Estimates, from a fitted model

For each compound: ML-estimated bulk modulus [GPa]; ML-estimated formation enthalpy [eV/at.]; ML-estimated polycrystalline shear modulus [GPa]; ML-estimated Debye temperature Θ_D [K]
O3Pd, 79, -0.18, 44, 368
Ge7Nb6Ni16, 194, -0.43, 74, 328
Sc0.3Zr0.7F3.3, 66, -4.0, 37, 391
NbAs0.1P0.9, 198, -1.0, 110, 543
I2Ir, 25.2, -0.17, 14, 125
KFe1.92Co0.08As2, 41.8, -0.36, 23, 231
Ba3F20HgSi3, 51, -3.5, 22, 276
Ge2NaO6P, 61, -2.1, 33, 421
B2GeTa5, 252, -0.62, 160, 417
GaS2, 30.2, -0.74, 19, 266
GaMgScSe4, 54, -1.4, 23, 255
NaSc0.995Cr0.005SiS4, 39.0, -1.5, 19, 317
BCr3Y, 140, -0.16, 80, 480
cubic Cd4LaP12 [Im-3, cubic], 57, -0.35, 33, 313
NZn6, 85, 0.03, 40, 284
LaMn0.9Ga0.1O3, 137, -3.0, 65, 428
FeVZr, 143, -0.20, 48, 333
AlTe, 27.9, -0.52, 15, 199
Mn3AlC2 [P63/mmc], 146, -0.20, 100, 594
Fe3IrNb4, 237, -0.22, 90, 382
AsMg6RbSSe7, 32.6, -1.2, 17, 237
Te4Y3, 49.3, -1.6, 27, 214
AsNi2, 165, -0.29, 38, 298
cubic Mn2Se7Tl2 [Fd-3m, cubic], 34.4, -0.44, 15, 166